Surrogate-model predictions

| crystal | space group | system | method | result |
|---|---|---|---|---|
| monoclinic HfO₂ | P2₁/c | Sc–Ta defect pair (Sc_Hf–Ta_Hf) | estimated HSE06 | association energy (energy released on pairing) for Fermi level at the host's own trapped hole's level -0.09 eV |
| SiC | P6₃mc | F–vacancy pair moving on the C sublattice, 4H, q=+1 | surrogate r2SCAN | migration barrier 3.94 eV |